Surrogate-model predictions

ML-estimated r²SCAN+rVV10 gives Cs (110) (Im-3m) grown on ZrMo<sub>2</sub> (110) (Fd-3m) a work of separation of 0.89 J/m².
ML-estimated r²SCAN+rVV10 predicts that Hf<sub>5</sub>Ge<sub>3</sub> (10-10) (P6<sub>3</sub>/mcm) grown on AlInP<sub>2</sub> (100) (P-4m2) [zincblende (110)] (remark: this method failed a lab check: work of separation) has a work of separation of 2.54 J/m².
ML-estimated r²SCAN+rVV10 gives P63/mmc VP(10-10) on P-3m1 Hf2N2S(01-11) (remark: this method failed a lab check: work of separation) a work of separation of 0.86 J/m².
ML-estimated r²SCAN+rVV10 gives ScB<sub>12</sub> (111) (Fm-3m) grown on Cs (110) (Im-3m) a work of separation of 1.49 J/m².